Estimated by a model fitted to DFT

formula & symmetry & system & theory & result \\
\hline
ZrO2 & P42/nmc & As migration by the interstitial mechanism, tetragonal, charge -1 & ML-r2SCAN & migration barrier 0.86 eV \\
rhombohedral YOF & - & Mn interstitial in the 0 charge state & ML-r2SCAN & migration energy 1.92 eV \\
Mo & Im-3m & vacancy-assisted N on Mo sites (with V_Mo), bcc & surrogate r2SCAN & migration enthalpy 1.49 eV \\
Si & - & Re_i in charge state +1, diamond-cubic & ML-predicted r2SCAN & migration barrier 1.58 eV \\
Y3Al5O12 & - & S_O-V_O pair [0], garnet & ML-predicted r2SCAN & migration energy 3.61 eV \\
HfO2 & - & interstitial N atom in the +5 charge state, polar orthorhombic & surrogate r2SCAN & hopping barrier for long-range diffusion 1.34 eV \\
wurtzite GaN & - & Nb_int carrying total charge +5 & estimated r2SCAN & hopping barrier for long-range diffusion 1.93 eV \\
CoSi2 & Fm-3m & vacancy-assisted Pt on Si sites (with V_Si), fluorite-type & surrogate r2SCAN & energy barrier for diffusion (excluding formation) 2.16 eV \\